The following values are all machine-learning estimates of the named functional's results, rather than calculations or measurements. Some random noise has been added.

Within ML-predicted HSE06, the interstitial detachment energy (cost of moving the added interstitial far from the cluster, all species neutral) for the complex formed when the C_i defect joins the vacancy-dopant cluster Mg3V in diamond-cubic Ge (Fd3̄m, #227) comes to about 3.0 eV.
Checked the ML-predicted r2SCAN relaxed interfacial work of separation for Pt(111) on PbF2(111) with 3.3e14 atoms/cm² of O between them (remark: not checked against measurements) and got about 0.11 J/m^2.
We consider a vacancy whose nearest neighbours include two C and two B in diamond cubic Si (Fd-3m) (remark: all defects neutral), for which the ML-predicted HSE06 overall binding energy is 1.99 eV.
Turning to Na on Si(110) with an extra W atom between lattice sites at the interface (remark: an idealized interface), the ML-predicted r2SCAN segregation energy (energy change on moving the dopant from inside the semiconductor to its most stable interface site) amounts to about -1.69 eV.
